A fitted model's guesses for real and hypothetical materials (not first-principles results):

tetragonal OsCaTe (I4_1md, no. 109) | ML-r2SCAN (remark: without LO-TO splitting) | highest optical phonon frequency at Γ: 251 cm^-1